These calculated values have been blurred a little, so none is exact

| Crystal | Symmetry | Case | Functional | +4/+2 thermodynamic level below the CBM [eV] |
|---|---|---|---|---|
| HfO2 | Pca21 | first-neighbour pair formed by F at a site normally held by O and a single C atom replacing O | approximate HSE06 | 3.64 |